compound & space group & method & remark & result \\
\hline
non-crystalline Sc$_{0.3}$Zn$_{0.28}$Si$_{0.27}$Ga$_{0.15}$O$_{1.495}$ & - & ML-DFT (r2SCAN) & a learned potential made the glass & static dielectric constant 11.4 \\
PdGaF$_{6}$ & #2 & ML-DFT (r2SCAN) & - & effective mass of holes 13.0 mₑ \\